Approximate values from a learned model (not simulated directly)

Within ML-r²SCAN, monoclinic Lu5Si4 [P21/c] is found to have a plasma frequency of 1.9 eV. tetragonal ZnY2NpN [P4/mmm] was studied in ML-r²SCAN, where its plasma frequency equals 2.3 eV. orthorhombic Sn4Mn4Ce3 [Immm] was studied in ML-r²SCAN, where its plasma frequency equals 1.3 eV. Within ML-r²SCAN, cubic AlInGe [F-43m] is found to have a plasma frequency of 2.5 eV. Zr2Mn2Ga2SnN2 [C2221] was studied in ML-r2SCAN+rVV10, where its plasma frequency equals 2.6 eV. Within ML-r2SCAN+rVV10, rhombohedral Al5Y3Ba4Sb10 [R3m] is found to have a plasma frequency of 1.5 eV. orthorhombic WRu3Ti4 [Pmmm] was studied in ML-r²SCAN, where its plasma frequency equals 5.4 eV. orthorhombic Ga4Sc3 [Immm] was studied in ML-r²SCAN, where its plasma frequency equals 3.8 eV. orthorhombic Ir3Ba4O10 [Cmce] was studied in ML-r2SCAN, from the Fermi surface, where its mean plasma frequency equals 0.9 eV. Within ML-r²SCAN, orthorhombic IrZrLa [Cmcm] is found to have a plasma frequency of 3.8 eV. trigonal GaNiMn [P3] was studied in ML-r²SCAN, where its plasma frequency equals 3.1 eV. Within ML-r²SCAN, tetragonal Hg3BiPt4Sr2 [P-4m2] is found to have a plasma frequency of 3.8 eV. Lu3Ir [Pnma] was studied in ML-r2SCAN, from the Fermi surface, where its mean plasma frequency equals 2.0 eV. cubic Zn13Ta [Fm-3m] was studied in ML-r²SCAN, where its plasma frequency equals 3.8 eV. rhombohedral Sc3YSr3Te8 [R-3m] was studied in ML-r2SCAN+rVV10, where its plasma frequency equals 2.6 eV. Zr10AlSiPt [I4/mmm] was studied in ML-r²SCAN, where its plasma frequency equals 3.0 eV. orthorhombic Au4La3Ca3 [Amm2] was studied in ML-r²SCAN, where its plasma frequency equals 2.4 eV. Within ML-r²SCAN, orthorhombic manganese distannide [Fddd] is found to have a plasma frequency of 3.7 eV. Within ML-r²SCAN, TaVPd [P4/nmm] is found to have a plasma frequency of 4.0 eV. Within ML-r²SCAN, trigonal SnGa9InZn2Ba4 [P-3m1] is found to have a plasma frequency of 3.3 eV. Mg2NiGe [P63/mmc] was studied in ML-r²SCAN, where its plasma frequency equals 4.7 eV. Within ML-r2SCAN, from the Fermi surface, orthorhombic ZnPtBa [Pnma] is found to have a mean plasma frequency of 3.4 eV. Within ML-r²SCAN, tetragonal Pt14Ni2In7Al4ScCa4 [P4/nmm] is found to have a plasma frequency of 3.7 eV. Within ML-r²SCAN, orthorhombic Co6VCr5 [Cmmm] is found to have a plasma frequency of 3.1 eV. tetragonal Al4Au3Sr2Ge [P-4m2] was studied in ML-r²SCAN, where its plasma frequency equals 4.7 eV. Within ML-r²SCAN, orthorhombic Ga5Cu6Hf3 [Immm] is found to have a plasma frequency of 3.6 eV. monoclinic VHf2ScC4 [P2/m] was studied in ML-r²SCAN, where its plasma frequency equals 3.4 eV. Within ML-r²SCAN, PrSrSi2 [I41/amd] is found to have a plasma frequency of 2.3 eV. orthorhombic Au3Pt2Pd6CuSc2 [Imma] was studied in ML-r²SCAN, where its plasma frequency equals 3.9 eV. hexagonal Zn5Zr [P-62m] was studied in ML-r²SCAN, where its plasma frequency equals 4.4 eV. Within ML-r²SCAN, orthorhombic Co2La7Ba3Si3 [Pccm] is found to have a plasma energy in r2SCAN of 1.3 eV. Within ML-r²SCAN, HfZr4C4 [I4/m] is found to have a plasma frequency of 3.7 eV.